These calculated values have been blurred a little, so none is exact.

For a tetragonal SrO₂(001)/tetragonal Zr₃GeO₈(001) junction, approximate r²SCAN+rVV10 gives the interface separation energy as 1.1 J/m².
Question: For Hf on Si's site in beta-Si3N4 (P63/m), what is the (0/-) acceptor level above the valence band in approximate PBE0? Answer: 4.7 eV.
Using approximate HSE06, we find that the E_bind (positive means attraction) for neutral pair from neutral constituents for a pair made of La on the Zr site and N on the O site (LaZr–NO) in monoclinic zirconium oxide (P2₁/c, #14) is 2.04 eV.
The predicted energy of the highest-lying transition state in which the impurity atom moves for Ge migration by the vacancy mechanism in Ir (Fm-3m, fcc, on Ir's site, paired with a vacancy of Ir), using approximate r2SCAN, is about 0.43 eV.
The approximate HSE06+SOC prediction for the bulk-to-site segregation energy of a substitutional boron impurity at the amorphous-Co₀.₅₀Si₀.₅₀-on-Si contact (sample 4, atomic plane 1, Si site 3, first shell of 3 Co and 2 Si) is about -0.01 eV.
Question: For In substituting for Si in plane 1 (site 2, 1 Ti, 1 Ge and 3 Si neighbors) of the amorphous Ti₀.₅₀(Si,Ge)0.50/Si₀.₅Ge₀.₅ interface (wide sample 9), what is the ΔΦ_Bn in approximate r²SCAN (Ansatz, unrelaxed)? Answer: about 0.13 eV.
Result for the GaAs/Ge(001) heterojunction with F incorporated interstitially at the interface (1.55×10¹⁴ cm⁻²), approximate HSE06 level, segregation energy from bulk GaAs: -0.28 eV.
The approximate r²SCAN with HSE06 band edges prediction for the hole Schottky barrier of an YAs contact on CdTe(001) (remark: this method failed a lab check: a barrier's change between two contacts on one III–V crystal; this method failed a lab check: a barrier's change between two nitrides or other such compounds on Si or Ge) is 0.28 eV.
According to approximate r²SCAN+rVV10 with HSE06 band edges, the valence band lineup (InGaP₂ measured from ScPtSb) for P-4m2 InGaP2(112) [zincblende (110)] on F-43m ScPtSb(110) equals -1.44 eV.
We consider a pair made of As on the Si site and S on the O site (AsSi–SO) in α-quartz silicon dioxide (P3₂21, #154), for which the approximate HSE06 (+/0) donor level above the valence band is 4.4 eV.
The table lists the approximate HSE06 [0 0 1] migration barrier for diffusion of Ge-site Ti via Ge vacancies in rutile germanium oxide (-4 charge state) as about 3.38 eV.
Next is C replacing As at the interface between Al₀.₅Ga₀.₅As and the GaAs(001) substrate (1.56×10¹⁴ cm⁻²), where approximate HSE06 puts the E(dopant in Al₀.₅Ga₀.₅As) − E(dopant in GaAs) at -0.30 eV.
For reference, the approximate HSE06 E_m in the (1 0 0) plane for Brᵢ migration in monoclinic hafnium dioxide (+1 charge state) is 2.01 eV.
In approximate HSE06+SOC, the valence band lineup (Hg₀.₂₅Mg₀.₇₅Te measured from Cd₀.₁₂₅Mg₀.₈₇₅Te) associated with Hg0.25Mg0.75Te/Cd0.125Mg0.875Te on CdS0.0625Te0.9375(001) is 0.08 eV.
For reference, the approximate r2SCAN segregation energy from bulk In₀.₅Al₀.₅As for substitutional Cd on the Al, Ga or In site at the In₀.₅Al₀.₅As/In₀.₅Ga₀.₅As(001) heterointerface (0.72×10¹⁴ cm⁻²) is -0.13 eV.
The approximate r2SCAN prediction for the E_f^vac of diffusion of Al-site W via Al vacancies in fcc aluminium is about 0.61 eV.
